# Surrogate-model predictions

FrLiPbO3 (P21/m, monoclinic), Th-on-Fr substitution (Th(Fr)); ML-HSE06 (remark: further charges may be stable); transition level above valence band (+1/0): 2.4 eV